Within ML-hybrid DFT (HSE06), BaAg2SiTe4 (I-42m) is found to have a refractive index (RI) of 2.81. Mg3Sc6Fe2Ag2S16 (C2/m) was studied in ML-DFT (r2SCAN), where its dE_g/dP equals -28 meV/GPa. Within ML-r2SCAN+rVV10, tetragonal CaO2 (001) covered by tetragonal TaO2 (110) is found to have a shortest interatomic distance across the interface of 1.84 Å. Within ML-DFT (r2SCAN), Y2U10Ga4C7I (#166) is found to have a mean atomic volume of 19.3 Å^3/atom. AgInCl4 (#82) was studied in ML-r2SCAN+rVV10 shifted to the HSE06 gap, where its lowest photon energy with direct absorption coefficient α_dir ≥ 10 μm⁻¹ equals 4.77 eV. SrTi5O11 (#62) was studied in ML-DFT (r2SCAN), where its bulk modulus equals 168 GPa. Within ML-r2SCAN shifted to the HSE06 gap, La2CuS4 (P21/c) is found to have a RI (long-wavelength limit) of 2.64. Sc6ZnSn3S13 (R-3m) was studied in ML-r2SCAN+rVV10, where its predicted slope of the minimum direct gap vs. ln(V/V0) equals 4.57 eV. Within ML-DFT (r2SCAN), the neutral point defect Vac(Ca) in calcium digermanide (CaGe2) (#63) (Ca-rich conditions) is found to have a Δμ_tot of 0.00 Bohr magnetons. Within ML-DFT (r2SCAN), Ti5Mn4Ir (P4/mmm) is found to have a reflectivity (650 nm) of 52.4 %. Within ML-DFT (r2SCAN), Pt2RhIn (#123) is found to have an interband imaginary permittivity ε″ at 1.25 eV of 29.8. Within ML-r2SCAN+rVV10 shifted to the HSE06 gap, Tl3NbSe4 (#217) is found to have a limiting efficiency of a 0.5-micrometre-thick solar cell based on the direct absorption spectrum of 7.6 %. Ca6PS5 (#12) was studied in ML-DFT (r2SCAN), where its interband imaginary permittivity ε″ at 1.25 eV equals 0.493. BaGa2SiSe6 (C2/c) was studied in ML-DFT (r2SCAN), where its elastic stiffness constant C44 equals 12.4 GPa. Sr5Zr24Al16Pd18F12 (#8) was studied in ML-DFT (r2SCAN), where its −Re(ε)/Im(ε) at a wavelength of 633 nm equals 0.00. BaSi2O5 (C2/c) was studied in ML-DFT (r2SCAN), where its highest polar longitudinal optical phonon frequency equals 1196 cm⁻¹. Ra4InTiNb3O15 (#156) was studied in ML-DFT (r2SCAN), where its effective hole mass parallel to the ab plane equals 3.12 m0. TiGeRuO6 (#20) was studied in ML-DFT (r2SCAN), where its cohesive energy equals 5.60 eV/atom. Within ML-r2SCAN+rVV10, a-Si0.79Mg0.21O1.193N0.398 (remark: a learned potential made the glass) is found to have an average number of nearest neighbors per cation of 4.12. Cs2MgSnTe4 (#121) was studied in ML-r2SCAN+rVV10 shifted to the HSE06 gap, where its Δn (long-wavelength limit) equals 0.179. KGaAgBiCl8 (#4) was studied in ML-r2SCAN+rVV10, where its E_coh (SOC) equals 2.95 eV/atom. Within ML-DFT (r2SCAN), Hf2Cr3Al (#166) is found to have an E_coh (SOC) of 4.44 eV/atom. Fe(GeH4N2S)2(SGeN)2 (#2) was studied in ML-r2SCAN+rVV10, where its vibrational free energy F_vib at T = 200 K equals 147.6 meV/atom. The point defect Al(Ge) in ordered Ge0.3125Si0.6875 (#1) was studied in ML-r2SCAN with HSE06 band edges (remark: further charges may be stable), where its (0/−1) acceptor level below the conduction band equals 1.01 eV.